Values estimated by a neural network for real and hypothetical materials (not simulated directly):

ML-r2SCAN with HSE06 band edges run on La₄Zr₃O₁₂ (No. 1), F at the O position, at the chemical potential limit most favorable to the defect (remark: further charges may be stable) finished: formation energy with Fermi level in mid gap = -1.4 eV
an ML model of the study of a defect (r2SCAN+rVV10, against HSE06's band edges) run on YSbSi₂As₈Te₆ (No. 143), Ga interstitial (remark: further charges may be stable) finished: defect's formation energy in mid-gap, under the growth that favours it = 1.8 eV
ML-r2SCAN with HSE06 band edges run on Mg2ZnO3 (Cmc21), N on O's site, in the growth that favours it most (remark: further charges may be stable) finished: formation energy with Fermi level in mid gap = 3.1 eV
ML-r2SCAN with HSE06 band edges run on YScPd₂O₅ (No. 1), H interstitial, at the chemical potential limit most favorable to the defect (remark: further charges may be stable) finished: formation energy with Fermi level in mid gap = 1.1 eV
ML-r2SCAN with HSE06 band edges run on Hf2N2S (P63/mmc), interstitial S, in the growth that favours it most (remark: further charges may be stable) finished: formation energy with Fermi level in mid gap = 5.1 eV
an ML model of the study of a defect (r2SCAN, against HSE06's band edges) run on copper indium diselenide (CuInSe₂) (No. 122), H interstitial (remark: further charges may be stable) finished: defect's formation energy in mid-gap, under the growth that favours it = 1.5 eV
ML-r2SCAN with HSE06 band edges run on aluminum phosphide (AlP) (No. 216), H interstitial, at the chemical potential limit most favorable to the defect (remark: further charges may be stable) finished: formation energy with Fermi level in mid gap = 1.9 eV
an ML model of the study of a defect (r2SCAN, against HSE06's band edges, with one trapped carrier's self-interaction removed) run on Ca₂HfO₄ (No. 55), Zn at the Hf position (remark: further charges may be stable) finished: defect's formation energy in mid-gap, under the growth that favours it = 0.5 eV
ML-r2SCAN with HSE06 band edges run on arsenopyrite-type FeSbS, F at the S position, at the chemical potential limit most favorable to the defect (remark: further charges may be stable) finished: formation energy with Fermi level in mid gap = 2.1 eV
ML-r2SCAN with HSE06 band edges run on Ra₆SnNb₄O₁₈ (No. 166), Nb-on-Sn antisite defect, at the chemical potential limit most favorable to the defect (remark: further charges may be stable) finished: formation energy with Fermi level in mid gap = -0.4 eV
an ML model of the study of a defect (r2SCAN+rVV10, against HSE06's band edges) run on ZnBe2Se3 (P3m1), Se on Be's site (remark: further charges may be stable) finished: defect's formation energy in mid-gap, under the growth that favours it = 2.2 eV
an ML model of the study of a defect (r2SCAN, against HSE06's band edges) run on AgPS (Pnma), interstitial Ni (remark: further charges may be stable) finished: defect's formation energy in mid-gap, under the growth that favours it = 1.6 eV
ML-r2SCAN+rVV10 with HSE06 band edges run on Ag2MgSiTe4 (I-42m), Se on Si's site, in the growth that favours it most (remark: further charges may be stable) finished: formation energy with Fermi level in mid gap = 2.0 eV
ML-r2SCAN+rVV10 with HSE06 band edges run on SiGeS₃ (No. 14), Si vacancy, at the chemical potential limit most favorable to the defect (remark: further charges may be stable) finished: formation energy with Fermi level in mid gap = 1.7 eV
ML-r2SCAN with HSE06 band edges run on uranyl tellurite (UTeO₅) (No. 57), Fe at the Te position, at the chemical potential limit most favorable to the defect (remark: further charges may be stable) finished: formation energy with Fermi level in mid gap = 2.0 eV
an ML model of the study of a defect (r2SCAN, against HSE06's band edges) run on Sn₇GeO₁₆ (No. 71), H interstitial (remark: further charges may be stable) finished: defect's formation energy in mid-gap, under the growth that favours it = -0.5 eV
ML-r2SCAN with HSE06 band edges run on CuCdGaS₃ (No. 8), In at the Cd position, at the chemical potential limit most favorable to the defect (remark: further charges may be stable) finished: formation energy with Fermi level in mid gap = 0.1 eV
an ML model of the study of a defect (r2SCAN, against HSE06's band edges) run on Ga₈As₇P (No. 216), H interstitial (remark: further charges may be stable) finished: defect's formation energy in mid-gap, under the growth that favours it = 2.2 eV
ML-r2SCAN with HSE06 band edges run on GeHfO₄ (No. 122), Hf self-interstitial, at the chemical potential limit most favorable to the defect (remark: further charges may be stable) finished: formation energy with Fermi level in mid gap = 6.1 eV
ML-r2SCAN with HSE06 band edges run on BaGe₂P₂ (No. 105), Te at the P position, at the chemical potential limit most favorable to the defect (remark: further charges may be stable) finished: formation energy with Fermi level in mid gap = 1.6 eV
ML-r2SCAN with HSE06 band edges run on AgSiS₂ (No. 122), Sr at the Ag position, at the chemical potential limit most favorable to the defect (remark: further charges may be stable) finished: formation energy with Fermi level in mid gap = 1.8 eV
ML-r2SCAN with HSE06 band edges run on YZnAsO (No. 129), Zr at the Y position, at the chemical potential limit most favorable to the defect (remark: further charges may be stable) finished: formation energy with Fermi level in mid gap = 0.8 eV
ML-r2SCAN with HSE06 band edges run on Sr₃Al₃Ge₂SbO₁₄ (No. 150), Si at the Al position, at the chemical potential limit most favorable to the defect (remark: further charges may be stable) finished: formation energy with Fermi level in mid gap = -0.3 eV
ML-r2SCAN with HSE06 band edges run on Al₂Si₂O₇ (No. 15), F at the O position, at the chemical potential limit most favorable to the defect (remark: further charges may be stable) finished: formation energy with Fermi level in mid gap = 0.6 eV
ML-r2SCAN with HSE06 band edges run on Cd2SnO4 (Cmmm), Co on Cd's site, in the growth that favours it most (remark: further charges may be stable) finished: formation energy with Fermi level in mid gap = -0.2 eV
an ML model of the study of a defect (r2SCAN, against HSE06's band edges, with one trapped carrier's self-interaction removed) run on K₆SiGe₂O₉ (No. 2), H interstitial (remark: further charges may be stable) finished: defect's formation energy in mid-gap, under the growth that favours it = 0.7 eV
ML-r2SCAN with HSE06 band edges run on PdS (P42/m), interstitial H, in the growth that favours it most (remark: further charges may be stable) finished: formation energy with Fermi level in mid gap = 0.3 eV
ML-r2SCAN+rVV10 with HSE06 band edges run on HgBe₂Te₃ (No. 9), Hg vacancy, at the chemical potential limit most favorable to the defect (remark: further charges may be stable) finished: formation energy with Fermi level in mid gap = 0.1 eV
ML-r2SCAN with HSE06 band edges run on SrGa₂Si₂O₈ (No. 15), K at the Sr position, at the chemical potential limit most favorable to the defect (remark: further charges may be stable) finished: formation energy with Fermi level in mid gap = 0.5 eV
ML-r2SCAN+rVV10 with HSE06 band edges run on Sr3AlSb3 (Cmce), Pd on Al's site, in the growth that favours it most (remark: further charges may be stable) finished: formation energy with Fermi level in mid gap = 1.6 eV
ML-r2SCAN with HSE06 band edges run on Li2TaNbO6 (R3), Nb vacancy, in the growth that favours it most (remark: further charges may be stable) finished: formation energy with Fermi level in mid gap = 5.3 eV
ML-r2SCAN with HSE06 band edges run on Cu2GaAlSe4 (I-42m), F on Se's site, in the growth that favours it most (remark: further charges may be stable) finished: formation energy with Fermi level in mid gap = 2.2 eV